ML estimates for known or invented materials

crystal & symmetry & system & method & remark & (0/-) acceptor level above the valence band [eV] \\
\hline
Ca$_2$MgO$_3$ & P-3m1, No. 164 & Li-for-Mg substitution (LiMg) & ML-r2SCAN with HSE06 band edges & further charges may be stable & 0.97 \\
SnF$_4$ (tin tetrafluoride) & I4/mmm, No. 139 & Ga-for-Sn substitution (GaSn) & ML-hybrid DFT (HSE06) & further charges may be stable & 1.68 \\
CuPt$_2$S$_4$ & P2/m, No. 10 & Pt vacancy defect (VPt) & ML-r2SCAN with HSE06 band edges & further charges may be stable & 0.32 \\
Mg$_2$Ga$_2$Se$_2$S$_3$ & P-3m1, No. 164 & Se on the Mg site (SeMg) & ML-DD-RSH-CAM & further charges may be stable & 1.99 \\
BaCu3InS4 & Ama2 & Cu on Ba's site & ML-DD-RSH-CAM & further charges may be stable & 0.67 \\
KGaTe$_2$ & I-42d, No. 122 & Ag-for-Ga substitution (AgGa) & ML-r2SCAN+rVV10 with HSE06 band edges & further charges may be stable & 0.48 \\
Ag$_2$GaAlSe$_4$ & I-4, No. 82 & N-for-Se substitution (NSe) & ML-DD-RSH-CAM & further charges may be stable & 0.42 \\
Ba$_3$Nb$_2$O$_2$(PO$_4$)$_4$ & P-1, No. 2 & K-for-Ba substitution (KBa) & ML-r2SCAN with HSE06 band edges & further charges may be stable & 1.51 \\